crystal & space group & system & theory & remark & result \\
\hline
VFe/AlGaN$_2$ (0001) Schottky junction & - & - & ML-r2SCAN with HSE06 band edges & this method failed a lab check & electron barrier 1.10 eV \\
Ti2Pd & I4/mmm & Pd and Ti on each other's sites, charge: 0 & ML-r²SCAN & - & energy to exchange two nearby atoms 1.54 eV \\
Pt$_5$Si$_4$ & P-3m1, No. 164 & - & ML-r²SCAN & - & shear modulus 58 GPa \\
Ca$_2$InO$_6$Ta & P2$_1$/c, No. 14 & - & ML-r2SCAN+U & without LO-TO splitting & top optical phonon 798 cm⁻¹ \\
Hf (0001) on B-terminated HfB$_2$ (0001) & - & - & ML-r2SCAN+rVV10 & this method failed a lab check & work of separation 6.40 J/m² \\
Cu4AgPdW2 & C2/m & - & ML-r²SCAN & - & energy of formation 0.12 eV per atom \\
Cr (100)/single-layer Bi$_2$Se$_3$ junction & - & - & ML-r2SCAN+rVV10 & - & unrelaxed work of separation 5.64 J/m² \\
B$_4$BaRu$_4$ & P4$_2$/n, No. 86 & - & ML-r²SCAN & without LO-TO splitting & top optical phonon 727 cm⁻¹ \\
amorphous As$_{0.6}$Hf$_{0.4}$O$_{2.3}$ on Si & - & - & ML-r2SCAN with hybrid band edges & a learned potential made the glass; this method failed a lab check & electron barrier 1.36 eV \\
Fd-3m Si (111)/P2$_1$/c TaON (11-1) & - & - & ML-r2SCAN+rVV10 with HSE06 band edges & - & valence offset (film less substrate) 2.19 eV \\
Fm-3m SrF$_2$ (110)/P-3m1 La$_2$O$_2$Se (0001) & - & - & ML-r2SCAN+rVV10 with HSE06 band edges & - & valence offset (film less substrate) -4.90 eV \\
NbO$_6$SbTi & P1, No. 1 & - & ML-r²SCAN & - & shear modulus 57 GPa \\
S$_6$Sb$_3$Sc & P2$_1$/c, No. 14 & - & ML-r2SCAN+rVV10 & - & bulk modulus 33.1 GPa \\
Ac$_3$Ni$_6$Ti$_2$Y & Cmm2, No. 35 & - & ML-r²SCAN & - & plasma frequency 2.70 eV \\
Ta$_{0.37}$Sr$_{0.35}$Mg$_{0.28}$O$_{0.91}$N$_{0.43}$ glass & - & - & ML-r²SCAN & a learned potential made the glass & estimated gap with tail states 2.86 eV \\
Br$_8$Cl$_2$Na$_5$S$_6$Ta & P2$_1$, No. 4 & - & ML-HSE & - & estimated band gap 2.80 eV \\
β-(In$_{0.25}$Ga$_{0.75}$)$_2$O$_3$/β-(Al$_{0.25}$Ga$_{0.75}$)$_2$O$_3$ grown on β-Al$_{0.75}$Ga$_{1.25}$O$_3$(001) & - & - & an ML model of a dielectric-dependent hybrid + SOC & this method failed a lab check & hole barrier from the first layer into the second 0.19 eV \\
La$_2$O$_3$-HfO$_2$-TiO$_2$-ZrO$_2$ glass (molar ratio 29.9:31.2:27.3:11.7) & - & - & ML-r2SCAN with HSE06's shift & a learned potential made the glass; this method failed a lab check & estimated Tauc gap 4.66 eV \\
Ag$_2$Bi$_2$La$_3$Se$_9$Ti$_4$ & P3m1, No. 156 & - & ML-r2SCAN+rVV10 & - & estimated band gap 0.00 eV \\
Fm-3m KCl (100)/F-43m TiPtGe (110) & - & - & ML-r2SCAN+rVV10 with HSE06 band edges & - & valence offset (film less substrate) -4.71 eV \\
Ca$_2$Rb$_2$Se$_6$U & Ima2, No. 46 & - & ML-r2SCAN+rVV10, without spin-orbit coupling, averaged at 300 K, over all directions & - & mean hole mass 2.01 mₑ \\
GaGeHo$_2$ & Amm2, No. 38 & neutral gallium vacancy defect, Ga-rich growth conditions & ML-r²SCAN & - & defect formation energy 2.25 eV \\
(201)-oriented SSe$_2$Zn surface & Cmm2, No. 35 & - & ML-r2SCAN+rVV10 & - & surface energy 0.34 J/m² \\
Mn$_3$O$_{14}$P$_4$Pb$_2$ & P4/nmm, No. 129 & - & ML-r2SCAN+U & - & shear modulus 37.6 GPa \\
C$_{15}$H$_{12}$BrNO$_2$S & P-1, No. 2 & - & ML-r2SCAN and HSE06 & - & static permittivity 3.88 \\
(10-14)-oriented Mg$_{10}$N$_2$Sc$_3$ surface & R-3m, No. 166 & - & ML-r²SCAN & - & surface energy 0.94 J/m² \\
(001)-oriented CdLu$_2$O$_4$ surface & Pnma, No. 62 & - & ML-r²SCAN & - & ionization potential 6.02 eV \\
AuRhS$_6$Tl$_4$Y$_2$ & C2/c, No. 15 & gold vacancy defect, in the growth environment that most promotes this defect & ML-r2SCAN with HSE06 band edges & further charges may be stable & formation energy with Fermi level in mid gap 0.29 eV \\
C$_{15}$Mg$_{32}$Si & Im-3m, No. 229 & - & ML-r2SCANh & - & energy of formation 0.16 eV per atom \\
(100)-oriented Eu$_5$Pd$_2$ surface & C2/c, No. 15 & - & ML-r²SCAN & - & work function 2.52 eV \\
SrHfO$_3$/Ba$_{0.5}$Sr$_{0.5}$Zr$_{0.5}$Ge$_{0.5}$O$_3$ grown on KTaO$_3$(001) & - & - & an ML model of a dielectric-dependent hybrid + SOC & this method failed a lab check & electron barrier from the first layer into the second 0.20 eV \\
K3NaHf2Sb3As & R-3 & - & ML-r²SCAN & - & bulk modulus 21.0 GPa \\